Estimates from a network trained on simulations for real and hypothetical materials.

| compound | symmetry | functional | result |
|---|---|---|---|
| Rb2OsI4F2 | C2/m | ML-r2SCAN+rVV10 | hole effective mass m<sub>h</sub>* 1.3 mₑ |
| La<sub>3</sub>Ni<sub>3</sub>Bi | P6<sub>3</sub>/m, no. 176 | ML-HSE | predicted energy band gap 0.0 eV |
| TiAl(101) in contact with SnO<sub>2</sub>(100) | - | ML-r2SCAN+rVV10 with HSE06 band edges | Schottky barrier height for electrons -0.6 eV |
| Sc<sub>2</sub>Bi<sub>4</sub>Zn<sub>5</sub> | Fmmm, no. 69 | ML-r²SCAN | ω<sub>p</sub> 2.9 eV |